Estimates for ideal, clean interfaces

crystal  functional  remark  result
MgCl2(0001) [P-3m1]/MgRh2O4(111) [Fd-3m]  ML-predicted r²SCAN+rVV10  -  separation work 0.5 J/m^2
CuAu(101) [P4/mmm]/MgAs4(100) [P41212]  ML-predicted r²SCAN+rVV10  this method failed a lab check: work of separation  separation work 1.2 J/m^2
MoC(10-11) [P-6m2]/Zr3Al3C5(0001) [P63/mmc]  ML-predicted r²SCAN+rVV10  -  separation work 2.6 J/m^2
Ru(0001) [P63/mmc]/MoGe2(001) [Pnma]  ML-predicted r²SCAN+rVV10  -  separation work 4.2 J/m^2
P-421m BaSe3(100) on R-3m Sb2Te2Se(0001)  ML-predicted r²SCAN+rVV10  -  separation work 0.3 J/m^2
TaO2(100) [P42/mnm]/PdGe(011) [Pnma]  ML-predicted r²SCAN+rVV10  -  separation work 0.8 J/m^2
I41/amd Sn(110) on Pm-3m MgAu(110)  ML-predicted r²SCAN+rVV10  -  separation work 1.4 J/m^2
PrMg(110) [Pm-3m]/SrGd2O4(001) [Pnma]  ML-predicted r²SCAN+rVV10  this method failed a lab check: work of separation  separation work 1.5 J/m^2
SrZrN2(10-14) [R-3m]/InGaN2(010) [Pmc21] [wurtzite (10-10)]  ML-predicted r²SCAN+rVV10  -  separation work 1.4 J/m^2
NbAs(001) [I41md]/PtTe2(0001) [P-3m1]  ML-predicted r²SCAN+rVV10  -  separation work 2.4 J/m^2
LaRu2(100) [Fd-3m]/Ca2GeO4(010) [Pnma]  ML-predicted r²SCAN+rVV10  this method failed a lab check: work of separation  separation work 1.5 J/m^2
FePt(101) [P4/mmm]/Ni3Si(110) [Pm-3m]  ML-predicted r²SCAN+rVV10  -  separation work 3.9 J/m^2
Fe(111) [Im-3m]/ScVO4(101) [I41/amd]  ML-predicted r²SCAN+rVV10  this method failed a lab check: work of separation  separation work 1.4 J/m^2
TaNi3(010) [Pmmn]/TmNiSb(100) [F-43m]  ML-predicted r²SCAN+rVV10  this method failed a lab check: work of separation  separation work 3.7 J/m^2
P63/mmc V2GaC(0001) on P6222 TaGe2(0001)  ML-predicted r²SCAN+rVV10  -  separation work 5.4 J/m^2
Pnma HfSi(110) on Im-3m Nb(110)  ML-predicted r²SCAN+rVV10  -  separation work 3.7 J/m^2
PdCu3(100) [Pm-3m]/ScSe(100) [Fm-3m]  ML-predicted r²SCAN+rVV10  -  separation work 2 J/m^2
I41md NbP(001) on Cmcm CaTi2O4(001)  ML-predicted r²SCAN+rVV10  -  separation work 2.5 J/m^2
La(001)/NaTaO3(120) interface  ML-predicted r²SCAN+rVV10  this method failed a lab check: a work of adhesion's change between two substrates  ideal work of separation (W_sep) 1.5 J/m^2
R-3c Zr3O(10-11) on P4/mmm FePd(101)  ML-predicted r²SCAN+rVV10  -  separation work 3.3 J/m^2
Fm-3m ScAs(100) on P63/mmc Cd(0001)  ML-predicted r²SCAN+rVV10  -  separation work 0.8 J/m^2
Ni2Si(100) [Pnma]/ThTe(110) [Pm-3m]  ML-predicted r²SCAN+rVV10  -  separation work 2.9 J/m^2
VB2(10-11) [P6/mmm]/Ni3Sn4(100) [C2/m]  ML-predicted r²SCAN+rVV10  -  separation work 3.1 J/m^2
TiTe2(0001) [P-3m1]/AlF3(01-12) [R-3c]  ML-predicted r²SCAN+rVV10  this method failed a lab check: work of separation  separation work 0.2 J/m^2